Estimated by a model fitted to DFT

Pnma PbCl2(001) on R-3m CdCl2(0001) by ML-r2SCAN+rVV10 -> interfacial work of separation 0.21 J/m²
ScAl₃ (110)/Rb₂O (111) interface by ML-r2SCAN+rVV10 (remark: this method failed a lab check: work of separation) -> interfacial work of separation 1.07 J/m²
Be (0001) on a TaB (101) substrate by ML-r2SCAN+rVV10 (remark: this method has passed no lab check, and failed one on pairs that react) -> interfacial work of separation 3.35 J/m²
CoSi (111)/6H SiC (0001)B interface by ML-r2SCAN+rVV10 (remark: this method failed a lab check: work of separation) -> interfacial work of separation 4.05 J/m²
Zn (0001)/Ti₃AlN (110) interface by ML-r2SCAN+rVV10 -> interfacial work of separation 3.23 J/m²
Ti₂InN (101̄0)/Pd₂B (010) interface by ML-r2SCAN+rVV10 -> interfacial work of separation 2.07 J/m²
cubic CsPbBr₃ (100)/TiS₂ (0001) interface by ML-r2SCAN+rVV10 -> interfacial work of separation 0.35 J/m²
BaZnO₂ (011̄2)/Ba₂SnO₄ (001) interface by ML-r2SCAN+rVV10 -> interfacial work of separation 0.7 J/m²
RuAl (110) on a Cu₂O (111) substrate by ML-r2SCAN+rVV10 (remark: this method failed a lab check: a work of adhesion's change between two substrates) -> interfacial work of separation 2.47 J/m²
Li(110) on HfO2(100) (polar orthorhombic hafnia structure) by ML-r2SCAN+rVV10 (remark: this method failed a lab check: a work of adhesion's change between two substrates) -> interfacial work of separation 1.56 J/m²
Pb (111) on a rutile-type TiO₂ (110) substrate by ML-r2SCAN+rVV10 (remark: this method failed a lab check: a work of adhesion's change between two substrates) -> interfacial work of separation 0.73 J/m²
ThN (100)/LaRu₂ (100) interface by ML-r2SCAN+rVV10 -> interfacial work of separation 2.68 J/m²
monoclinic BiVO₄ (010)/HfSe₃ (001) interface by ML-r2SCAN+rVV10 -> interfacial work of separation 0.29 J/m²
Zn (101̄0)/NbRh₃ (100) interface by ML-r2SCAN+rVV10 -> interfacial work of separation 3.89 J/m²
R-3m HgIn(10-14) on Fdd2 Ba3P4(010) by ML-r2SCAN+rVV10 (remark: this method failed a lab check: work of separation) -> interfacial work of separation 1 J/m²
ScTaO₄ (110)/Ca₂Ta₂O₇ (110) interface by ML-r2SCAN+rVV10 -> interfacial work of separation 1.07 J/m²
Ag₃Sn (021)/SrAg₅ (101̄0) interface by ML-r2SCAN+rVV10 -> interfacial work of separation 1.91 J/m²
Ta₅Ge₃ (110)/MoSi₂ (101) interface by ML-r2SCAN+rVV10 -> interfacial work of separation 3.97 J/m²
Rh (100)/ZrSi₂ (001) interface by ML-r2SCAN+rVV10 -> interfacial work of separation 4.85 J/m²
I4/mmm NbGa3(112) on P21/c LaTaO4(100) by ML-r2SCAN+rVV10 (remark: this method failed a lab check: work of separation) -> interfacial work of separation 0.92 J/m²
ZrB₂ (101̄1)/Al (111) interface by ML-r2SCAN+rVV10 -> interfacial work of separation 2.68 J/m²
RbAu (110)/Ba₃Nb₂O₈ (011̄2) interface by ML-r2SCAN+rVV10 -> interfacial work of separation 0.71 J/m²
NiS (112̄0)/Hf₂Ge (112) interface by ML-r2SCAN+rVV10 -> interfacial work of separation 3.77 J/m²
Cmcm TaB(001) on I4/mmm Rb2CaH4(001) by ML-r2SCAN+rVV10 (remark: this method failed a lab check: work of separation) -> interfacial work of separation 1.1 J/m²
SiTe₂ (101̄0)/MoSe₂ (0001) interface by ML-r2SCAN+rVV10 (remark: this method failed a lab check: work of separation) -> interfacial work of separation 0.22 J/m²
NiB (111)/HfS₂ (0001) interface by ML-r2SCAN+rVV10 (remark: this method failed a lab check: work of separation) -> interfacial work of separation 0.44 J/m²
Ti₅Si₃ (101̄0)/Ti₂AlN (0001) interface by ML-r2SCAN+rVV10 -> interfacial work of separation 4.68 J/m²
Fd-3m ZnAl2S4(110) on Ama2 Sr2SnS4(010) by ML-r2SCAN+rVV10 -> interfacial work of separation 0.65 J/m²
I4/mcm Mo2B(001) on Pm-3m ZrIr3(100) by ML-r2SCAN+rVV10 -> interfacial work of separation 6.76 J/m²
Fd-3m LaRh2(111) on Pnnm OsAs2(010) by ML-r2SCAN+rVV10 (remark: this method failed a lab check: work of separation) -> interfacial work of separation 2.54 J/m²
Pt(001) on TaSi2(10−11) (C40 structure) by ML-r2SCAN+rVV10 (remark: this method has passed no lab check, and failed one on pairs that react) -> interfacial work of separation 4.93 J/m²
TiN (100)/SrMg₂As₂ (101̄1) interface by ML-r2SCAN+rVV10 (remark: this method failed a lab check: work of separation) -> interfacial work of separation 0.72 J/m²